A native arsenic interstitial (As_i) in Ba4TiAs4 (P-43n, #218) was studied in ML-r2SCAN+rVV10 with HSE06 band edges (remark: further charges may be stable), where its (+/0) donor level above the valence band equals 0.48 eV.